Surrogate-model predictions

estimated r2SCAN+rVV10 predicts that Fd-3m Ge(100)/F-43m CdS(100) has a work of separation of 1.49 J/m².
estimated r2SCAN+rVV10 gives P6_3/mmc V2AlC(0001)/P4/mmm MnIr(110) a work of separation of 5.32 J/m².
estimated r2SCAN+rVV10 gives Fd-3m LaRu2(100)/P6/mmm TiB2(10-12) a work of separation of 4.31 J/m².
estimated r2SCAN+rVV10 predicts that Ir(111)/Ti-terminated Ti2SnC(0001) (remark: this method has passed no lab check, and failed one on pairs that react) has a work of separation of 6.08 J/m².
estimated r2SCAN+rVV10 gives Cmcm CrB(111)/Fm-3m Ag(111) a work of separation of 2.49 J/m².
estimated r2SCAN+rVV10 gives Fm-3m CsH(100)/I4_1/a BaMoO4(001) a work of separation of 0.34 J/m².
estimated r2SCAN+rVV10 predicts that Pm-3n Nb3Pt(100) on P2/c MgWO4(110) (remark: this method failed a lab check: work of separation) has a work of separation of 2.17 J/m².
estimated r2SCAN+rVV10 predicts that P-3m1 BaMg2As2(10-11)/Fm-3m NaI(100) has a work of separation of 0.42 J/m².
estimated r2SCAN+rVV10 predicts that Pnma Nb2C(100) on I41/a SrMoO4(101) (remark: this method failed a lab check: work of separation) has a work of separation of 1.85 J/m².
estimated r2SCAN+rVV10 predicts that P4/mmm TiAl(101)/Pm-3m MgPd(111) has a work of separation of 3.14 J/m².
estimated r2SCAN+rVV10 gives P6_3/mcm Ta5N6(0001)/P6_3/mmc TaS2(0001) a work of separation of 2.77 J/m².
estimated r2SCAN+rVV10 predicts that Y(0001)/BaF2(111) (remark: this method failed a lab check: a work of adhesion's change between two substrates) has a work of separation of 0.85 J/m².
estimated r2SCAN+rVV10 predicts that Pm-3m SrHg(100)/I4/mcm Ni2B(101) has a work of separation of 2.65 J/m².
estimated r2SCAN+rVV10 predicts that P6_3/mmc PtSn(10-11)/Fm-3m HfN(100) has a work of separation of 2.58 J/m².
estimated r2SCAN+rVV10 predicts that P-6m2 WC(10-10) on P21212 Pd7Se4(010) has a work of separation of 2.61 J/m².
estimated r2SCAN+rVV10 gives P4/mbm Mo3B2(110) on P-6m2 TaN(10-11) a work of separation of 4.54 J/m².
estimated r2SCAN+rVV10 predicts that Pm-3m FeCo(110)/P6_3/mmc Cd(0001) has a work of separation of 2.24 J/m².
estimated r2SCAN+rVV10 predicts that P63/mmc Ti(10-11) on C2/m Lu2Si2O7(110) (remark: this method failed a lab check: work of separation) has a work of separation of 1.86 J/m².
estimated r2SCAN+rVV10 gives P4/nmm ZrS(001)/P-31c Ti6O(0001) a work of separation of 3.04 J/m².
estimated r2SCAN+rVV10 predicts that I4/mmm Y2BiO2(101)/R-3m KDyS2(0001) (remark: this method failed a lab check: work of separation) has a work of separation of 0.91 J/m².
estimated r2SCAN+rVV10 gives Pm-3m ErMg(100) on Fm-3m InTe(111) a work of separation of 2.62 J/m².
estimated r2SCAN+rVV10 gives P42/nmc Nb4O5(201) on Pm-3n V3Sb(111) a work of separation of 3.06 J/m².
estimated r2SCAN+rVV10 predicts that Pm-3m Ni3Si(111)/Fm-3m Au(111) has a work of separation of 2.97 J/m².
estimated r2SCAN+rVV10 gives Fd-3m MgAl2O4(111)/R-3m Al4C3(0001) a work of separation of 1.88 J/m².